Predictions of a model fitted to DFT for possibly hypothetical materials (not calculations).

formula, space group, system, theory, remark, result
"amorphous silicon yttrium oxynitride (Y/(Si+Y) = 0.18, N/(N+O) = 0.48)", -, -, ML-r2SCAN+rVV10, a learned potential made the glass, density 3.3 g/cm³
hexagonal AlSc3C2, No. 194, -, ML-r2SCAN+rVV10, -, bulk modulus 101 GPa
Hf4CuSi4–Si(111) interface, -, -, ML-r²SCAN, -, interface energy 1.0 J/m²
interface of Bi0.5La0.5LuO3 with BaTi0.75Hf0.25O3 on KTaO3(001), -, -, an ML model of a dielectric-dependent hybrid with spin–orbit coupling, this method failed a lab check, hole barrier from the first layer into the second 1.2 eV
monoclinic TaGeP5, No. 12, -, ML-r²SCAN, without LO-TO splitting, highest zone-center phonon 469 cm-1
β-Al0.75Ga1.25O3/β-Al0.75In0.25GaO3 on β-Ga2O3(010), -, -, an ML model of a dielectric-dependent hybrid with spin–orbit coupling, this method failed a lab check, electron barrier from the first layer into the second -0.3 eV
cubic Ti16Pt7Hf6, No. 225, -, ML-r²SCAN, -, formation energy -0.7 eV/atom
monoclinic Ga2Ba4O7, No. 14, "interstitial Au atom, in the growth limit that most favours this defect", ML-r2SCAN with HSE06 band edges, further charges may be stable, formation energy with Fermi level in mid gap 2.5 eV
Ru(0001)/YF3(010) interface, -, -, ML-r2SCAN+rVV10, this method failed a lab check, work of separation 0.5 J/m²
ZrSeF2, I4/mmm, (103) surface, ML-r²SCAN, -, surface energy 0.4 J/m2
orthorhombic CoMgS2, No. 33, -, ML-r2SCAN and r2SCAN+rVV10, -, electronic permittivity 5.2
Si0.625Ge0.25Sn0.125/MgS0.25Se0.4375Te0.3125 on Si0.875Sn0.125(001), -, -, ML-HSE06 with spin–orbit coupling, this method failed a lab check, electron barrier from the first layer into the second 0.5 eV